{"compound": "Mg2HgCdS4", "space_group": "Pmm2", "method": "ML-r²SCAN", "formation enthalpy [eV atom⁻¹]": -1.1}
{"compound": "Ba1 O5 Sb2 Zn1", "space_group": "P4mm", "method": "ML-r²SCAN", "bulk modulus K [GPa]": 54}